Estimates from a network trained on simulations for real and hypothetical materials.

ML-r²SCAN run on ScNiC in P4/nmm, neutral C vacancy, C-rich finished: formation energy E_f = 0.8 eV